Machine-learning estimates, not calculations

crystal, symmetry, system, theory, result
4H-SiC, -, Mn interstitial defect next to a F substitutional on Si, ML-estimated HSE06, binding energy (positive if they attract) (F_Si(+1) + Mn_i(+1) → F_Si–Mn_i(+2)) 1.9 eV
HfO2, Pca21, La on Hf's site next to Lu on Hf's site, ML-HSE06, binding energy (positive if they attract) (La_Hf(+1) + Lu_Hf(-1) → La_Hf–Lu_Hf(0)) 0.71 eV
wurtzite ZnO, -, I substitutional on O next to an As substitutional on O, surrogate HSE06, binding energy (positive if they attract) (As_O(+1) + I_O(+1) → As_O–I_O(+2)) 0.21 eV
rhombohedral perovskite AlLaO3, -, Y substitutional on Al next to a Ga substitutional on La, ML-predicted HSE06, binding energy (positive if they attract) (Ga_La(+1) + Y_Al(0) → Ga_La–Y_Al(+1)) 0.69 eV
α-quartz SiO2, P3221, P on Si's site next to interstitial Na, surrogate HSE06, binding energy (positive if they attract) (P_Si(+1) + Na_i(+1) → P_Si–Na_i(+2)) -1.29 eV
zircon (ZrSiO4), -, Cu interstitial defect next to a Mg substitutional on Si, estimated HSE06, binding energy (positive if they attract) (Fermi level at the valence band's top) 0.08 eV
wurtzite GaN, No. 186, P substitutional on Ga next to an As substitutional on N, ML-estimated HSE06, binding energy (positive if they attract) (between neutral defects) 1.09 eV
2H-WS2, No. 194, F interstitial defect next to a Se substitutional on S, ML-predicted HSE06, binding energy (positive if they attract) (Se_S(0) + F_i(-1) → Se_S–F_i(-1)) -0.06 eV
θ-Al2O3, -, O vacancy defect next to a Ge substitutional on Al, surrogate HSE06, binding energy (positive if they attract) (between neutral defects) 1.91 eV
h-BN, P63/mmc, As on N's site next to interstitial B, ML-HSE06, binding energy (positive if they attract) (As_N(0) + B_i(-2) → As_N–B_i(-2)) 1.81 eV
zinc-blende GaP, F-43m, C on P's site next to Te on P's site, ML-predicted HSE06, binding energy (positive if they attract) (C_P(-1) + Te_P(+1) → C_P–Te_P(0)) 0.46 eV
zinc-blende CdTe, No. 216, Te vacancy defect next to an Al substitutional on Cd, estimated HSE06, binding energy (positive if they attract) (Fermi level at the conduction band's bottom) 0 eV